Estimates from a network trained on simulations for real and hypothetical materials (not simulated directly).

ML-r2SCAN+rVV10 predicts that triclinic C₆H₁₆Br₄CuN₂ in P1̄, no. 2 has a hole mass of 7 mₑ. ML-r2SCAN predicts that tetragonal Ta₂O₅ (tantalum(V) oxide) in P4₃2₁2, no. 96 has a hole mass of 4 mₑ. ML-r2SCAN+rVV10 predicts that monoclinic Li₇Ag₂As₃ (lithium silver arsenide) in Cc, no. 9 has a hole mass of 0.4 mₑ. ML-r2SCAN gives trigonal Sn₂As₂S₅ in P3̄m1, no. 164 a hole mass of 0.4 mₑ. ML-r2SCAN+U predicts that monoclinic MnH₂CPO₆ in C2/m, no. 12 has a hole mass of 17 mₑ. ML-r2SCAN+U gives Ca4FeNbO8 in Cmmm a hole mass of 5 mₑ. ML-r2SCAN+rVV10 gives tetragonal LiTl₂SbSe₄ in I4̄, no. 82 a hole mass of 0.7 mₑ. ML-r2SCAN+rVV10 predicts that Li8Cd2Ge3Te2Se10 in P-6m2 has a hole mass of 1.0 mₑ. ML-r2SCAN gives alpha-potassium tantalum fluoride a hole mass of 39 mₑ. ML-r2SCAN+rVV10 predicts that triclinic C₈H₁₂CuNO₆ in P1̄, no. 2 has a hole mass of 12 mₑ. ML-r2SCAN+U+rVV10 predicts that CaCo2Mn4O12 in P1 has a hole mass of 6 mₑ. ML-r2SCAN gives CsNaTiF6 in P312 a hole mass of 26 mₑ.